Within ML-r2SCAN shifted to the HSE06 gap, Tl<sub>2</sub>MgS<sub>2</sub> (space group Ibam, orthorhombic) is found to have a birefringence Δn at long wavelengths of 0.140.
Within ML-r2SCAN+U shifted to the HSE06 gap, BaFeAs<sub>2</sub>O<sub>7</sub> (space group P2<sub>1</sub>/c, monoclinic) is found to have a birefringence Δn at long wavelengths of 0.0231.
BaYF5 (space group P212121) was studied in ML-r2SCAN+U shifted to the HSE06 gap, where its birefringence Δn at long wavelengths equals 0.0094.
Within ML-r2SCAN+U shifted to the HSE06 gap, BaNi<sub>3</sub>V<sub>2</sub>O<sub>8</sub>(OK)<sub>2</sub> (space group C2, monoclinic) is found to have a birefringence Δn at long wavelengths of 0.0270.
Within ML-r2SCAN+rVV10 shifted to the HSE06 gap, C<sub>11</sub>H<sub>13</sub>Cl<sub>2</sub>Zr<sub>3</sub>OPt (space group P-1, triclinic) is found to have a birefringence Δn at long wavelengths of 0.220.
Ba<sub>3</sub>NdB<sub>9</sub>O<sub>18</sub> (space group P6<sub>3</sub>/m, hexagonal) was studied in ML-r2SCAN shifted to the HSE06 gap, where its birefringence Δn at long wavelengths equals 0.065.
Within ML-r2SCAN+U shifted to the HSE06 gap, BaIr2F8 (space group C2/m) is found to have a birefringence Δn at long wavelengths of 0.169.
Within ML-r2SCAN shifted to the HSE06 gap, Cs<sub>3</sub>Na<sub>2</sub>O<sub>4</sub> (space group Cmcm, orthorhombic) is found to have a birefringence Δn at long wavelengths of 0.140.
RbHg<sub>2</sub>AlI<sub>4</sub> (space group P1, triclinic) was studied in ML-r2SCAN+rVV10 shifted to the HSE06 gap, where its birefringence Δn at long wavelengths equals 0.190.
silver pyrosulfate (Ag<sub>2</sub>S<sub>2</sub>O<sub>7</sub>) (space group C2/m, monoclinic) was studied in ML-r2SCAN shifted to the HSE06 gap, where its birefringence Δn at long wavelengths equals 0.033.
BaSn<sub>2</sub>IF<sub>5</sub> (space group Pmma, orthorhombic) was studied in ML-r2SCAN shifted to the HSE06 gap, where its birefringence Δn at long wavelengths equals 0.152.
Within ML-r2SCAN shifted to the HSE06 gap, FrNa<sub>6</sub>La<sub>2</sub>H<sub>3</sub>O<sub>6</sub> (space group I4mm, tetragonal) is found to have a birefringence Δn at long wavelengths of 0.0238.
Li<sub>5</sub>MnCl<sub>8</sub> (space group Cmmm, orthorhombic) was studied in ML-r2SCAN+U shifted to the HSE06 gap, where its birefringence Δn at long wavelengths equals 0.106.
C<sub>10</sub>H<sub>7</sub>BrN<sub>4</sub> (space group R3, rhombohedral) was studied in ML-r2SCAN+rVV10 shifted to the HSE06 gap, where its birefringence Δn at long wavelengths equals 0.33.
C<sub>14</sub>H<sub>8</sub>F<sub>2</sub>N<sub>2</sub>O<sub>2</sub>Re (space group P-1, triclinic) was studied in ML-r2SCAN+rVV10 shifted to the HSE06 gap, where its birefringence Δn at long wavelengths equals 0.47.
K<sub>3</sub>LaBi<sub>2</sub>Te<sub>6</sub> (space group C2/m, monoclinic) was studied in ML-r2SCAN+rVV10 shifted to the HSE06 gap, where its birefringence Δn at long wavelengths equals 0.31.